formula	space group	functional	m_h* [m0]
CdSe2O5	P21/c	ML-r2SCAN+rVV10	4